# Surrogate-model predictions for possibly hypothetical materials

SrIn5Ge3Bi8 (P3m1) | ML-r2SCAN+rVV10 | B0: 38.0 GPa
Li4HfAlSbS6 (Imma) | ML-DFT-r2SCAN | heat of formation: -1.32 eV/atom
α-In2Se3 monolayer (octahedral In down)/Co(0001) interface | ML-r2SCAN+rVV10 | ideal work of separation (unrelaxed): 2.21 J m⁻²
Pb3Nb electrode on a-Al2O3, interfacial oxygen 7 nm⁻² | ML-DFT-r2SCAN (remark: a learned potential made the glass; this method failed a lab check) | WF_eff: 4.84 eV
CaTiO3(100) with a CuPd(110) overlayer | ML-r2SCAN+rVV10 with HSE06 band edges | Schottky barrier Φn: 0.45 eV
Bi3Ru electrode on a-Al2O3 | ML-DFT-r2SCAN (remark: a learned potential made the glass) | work of separation W_sep without relaxation: 0.15 J m⁻²
LiGeSiN3 (Cc), point defect V(N) | ML-DD-RSH-CAM (remark: further charges may be stable) | E(+/0) - E_VBM: 4.04 eV
Fr2TiZn2TeS4 (P1) | ML-r2SCAN and r2SCAN+rVV10 | low-frequency dielectric constant: 8.4
LaMn4Ga8 (I4/mmm) | ML-DFT-r2SCAN | heat of formation: -0.29 eV/atom
C10H8F6N8O (Cc) | ML-DFT-r2SCAN | ε_elec from r2SCAN: 2.51
Y5Si3 in contact with AlGaSb2(001) | ML-r2SCAN with HSE06 band edges (remark: this method failed a lab check) | Schottky barrier Φn: 0.22 eV
amorphous Sb28Ge12S60 | an ML model of a learned potential | density: 3.60 g/cm3
Y17Mg9Zn4Co2Ni2 (P2/m) | ML-DFT-r2SCAN | estimated electronic band gap: 0.00 eV
Dy3Pd2PtAu3 (P4mm) | ML-DFT-r2SCAN | B0: 120 GPa
Tl2GeS4 (C2/m), point defect Sn(Tl) | ML-r2SCAN with HSE06 band edges (remark: further charges may be stable) | E(+/0) - E_VBM: 1.67 eV
KMnHTe (Cmcm), (111) surface | ML-r2SCAN+rVV10 | E_vac − E_VBM: 4.25 eV
Na2Mn2CrS6 (P-1), point defect Mg(Na), defect formation energy minimized over growth conditions | ML-r2SCAN with HSE06 band edges (remark: further charges may be stable) | ΔHf (EF = E_VBM + Eg/2): 0.26 eV
CaNd2B10O19 (R-3c), calcium diffusion via vacancies, ion charge: 2, path: the easiest | ML-HSE06 on a learned potential's paths | migration energy barrier: 2.87 eV
(Ho,Zr)Ox-inserted amorphous SiO2/HfO2 (inserted cations: 75% Ho, 25% Zr) | ML-DFT-r2SCAN (remark: a learned potential made the glass; this method failed a lab check; the HfO2 is largely crystalline) | threshold voltage shift ΔVth: -0.278 V
BaVSe4 (P-1) | ML-r2SCAN and r2SCAN+rVV10 | ε∞: 7.89
Al7FeCu7NiAs8 (P-6m2) | ML-DFT-HSE06 | estimated electronic band gap: 0.00 eV
(121) LiTiNbO5 surface (Pnma) | ML-DFT-r2SCAN | specific surface energy: 0.86 J m⁻²
oP10-CrB4(101) on cubic NaCl(100) | ML-r2SCAN+rVV10 with HSE06 band edges (remark: this method failed a lab check) | Schottky barrier Φn: 3.62 eV
Cd4Te3O (Pmm2), point defect Cl(O) | ML-r2SCAN+rVV10 with HSE06 band edges (remark: further charges may be stable) | E(0/-) - E_VBM: 1.04 eV